Wherever a method is named below, the value is a machine-learned estimate of what it would give, not a calculation or measurement. Some random noise has been added.

In the estimated r2SCAN description of the Pd(111)/wurtzite-type ZnO(11-20) junction incorporating 0.85 ML of N (remark: not checked against measurements), the work of separation is about 0.1 J/m².
The estimated HSE06 functional places the defect-pair binding energy for an extra Zr atom between lattice sites and one Mo atom in an interstitial position in adjacent positions in the zinc-blende BAs lattice (remark: all defects neutral) at about 1.8 eV.
For C at a site normally held by Si at the junction of Li and Si(111) (remark: an idealized interface), the segregation energy (final minus initial energy as the dopant leaves the semiconductor interior for the best interface site) at the estimated r2SCAN level of theory is -0.5 eV.
For a system consisting of the first-neighbour pair formed by the P_O substitutional defect and As at a site normally held by O in Al2O3 (C2/m), the estimated HSE06 pair binding energy (energy of the isolated neutral defects minus that of the neutral pair) is 0.97 eV.
